Rough figures, taken from calculations and perturbed at random

| compound | case | theory | remark | result |
|---|---|---|---|---|
| polar orthorhombic HfO2 | Ti_Hf substitutional defect next to Si occupying one Hf site | approximate HSE06 | - | pair binding energy (Si_Hf(-1) + Ti_Hf(-1) → Si_Hf–Ti_Hf(-2)) -0.15 eV |
| wurtzite GaN | As on the N sublattice as a nearest neighbour of interstitial N | approximate HSE06 | As_N–N_i(-1) is lower with its parts further apart | pair binding energy at total charge -1 -0.48 eV |